Crystal & Symmetry & Case & Method & Remark & Result \\
\hline
orthorhombic La$_{2}$PtS & Cmcm & - & ML-r²SCAN & - & absorption cross section per unit volume of a small sphere in water from 400 to 700 nm 18.8 μm²/μm³ \\
YC$_{2}$/c-BN(110) & - & - & ML-r²SCAN with HSE06 band edges & this method failed a lab check & hole injection barrier 3.71 eV \\
AgCuGe2Te4 & P2/m & - & ML-r²SCAN+rVV10 & - & unscreened intraband plasma energy 4.15 eV \\
C4H12I4S2Sn & P21/c & - & ML-r²SCAN+rVV10 & - & predicted E$_{g}$^dir (with SOC) 1.76 eV \\
tetragonal Ba$_{2}$CaMn$_{2}$PbO$_{8}$ & I4$_{1}$/amd & - & ML-r²SCAN+U & - & m$_{h}$* (DOS) 2.94 mₑ \\
rhombohedral PdTiF$_{6}$ & R$\bar{3}$ & - & ML-r²SCAN and HSE06 & - & ν of the strongest IR band 511 cm-1 \\
tetragonal YGaGe & P4/nmm & - & ML-r²SCAN & - & absorption cross section per unit volume of a small sphere in water from 400 to 700 nm 14.1 μm²/μm³ \\
Pnma YScO$_{3}$(001) contacted by P6$_{3}$/mmc Ti$_{3}$Al(0001) & - & - & ML-r²SCAN+rVV10 with HSE06 band edges & this method failed a lab check & hole injection barrier 4.48 eV \\
Mg5Al13Co4 & Immm & - & ML-r²SCAN & - & C12 57 GPa \\
hexagonal GaNi$_{3}$Y$_{2}$ & P$\bar{6}$2m & - & ML-r²SCAN & - & smallest eigenvalue of the unscreened plasma frequency tensor 2.76 eV \\
LuCo3Cr4O12 & Im-3 & - & ML-r²SCAN & - & hydrostatic pressure coefficient of the energy gap -5 meV/GPa \\
ZrTeO4 & Pmn21 & - & ML-r²SCAN+rVV10 & - & CB1–CB2 separation 0.18 eV \\
orthorhombic FeAsP & P2$_{1}$2$_{1}$2$_{1}$ & - & ML-r²SCAN+rVV10 shifted to the HSE06 gap & - & absorption coefficient at 589 nm from direct transitions 7.6 per μm \\
tetragonal In$_{2}$Au$_{3}$Al$_{2}$ & I4/mmm & - & ML-r²SCAN & - & C44 20.1 GPa \\
rhombohedral CaSrAsCl & R3m & - & ML-r²SCAN+rVV10 & - & electron effective mass along the c axis 0.44 mₑ \\
monoclinic Tl$_{2}$HgSiS$_{3}$Se & Cm & point defect P$_\text{Si}$, in the growth that favours it most & ML-r²SCAN+rVV10 with HSE06 band edges & further charges may be stable & charge-state -1 formation energy (E$_{F}$ at the VB maximum) 2.32 eV \\